Neural-network predictions for possibly hypothetical materials

When HgMg₁₁P₄N₄ (space group P1) is calculated with ML-HSE06 hybrid DFT, the estimated energy band gap is 1.91 eV.